crystal & symmetry & case & theory & remark & result \\
\hline
CuInO2(01-12) (R-3m)/SbI3(10-11) (R-3) & - & - & ML-r2SCAN+rVV10 & this method failed a lab check & interface separation energy 0.50 J/m^2 \\
Ag & - & isolated Si solute atom & ML-r²SCAN & - & heat of solution ΔH_sol from the pure element 0.88 eV \\
Al3IrO6 & P-1 & interstitial Ir (Ir_i) & ML-HSE06 & further charges may be stable & charge-state transition level (0/+1) referenced to the VBM 1.50 eV \\
Sr5Si3 on F-terminated diamond(110) & - & - & ML-r²SCAN & - & interface energy per unit area -5.03 J/m^2 \\
Al0.875Ga0.125As/GaAs0.1875P0.8125 on GaAs(001) & - & - & ML-HSE06 with spin–orbit coupling & this method failed a lab check & valence-band offset (first layer minus the second layer) -0.29 eV \\
ZrSe3(101) (P21/m)/Al5C3N(0001) (P63/mmc) & - & - & ML-r2SCAN+rVV10 & this method failed a lab check & interface separation energy 0.45 J/m^2 \\
Pb(111) bonded to scheelite-structured PbWO4(001) & - & - & ML-r2SCAN+rVV10 with HSE06 band edges & - & Schottky barrier Φn 0.97 eV \\
Ti6V6Si6Pt3Au2 & P4/mbm & - & ML-r²SCAN & - & enthalpy of formation -0.73 eV atom⁻¹ \\